Surrogate-model predictions

We ran surrogate HSE06 on Al on Hf's site next to interstitial N in baddeleyite-type HfO2 and found that its Fermi-level-dependent binding energy at the host's own trapped hole's level is 2.31 eV.

When the In_C substitutional defect next to the C vacancy in 4H-SiC is calculated with ML-HSE06, the complex binding energy for total charge +2 is 2.23 eV.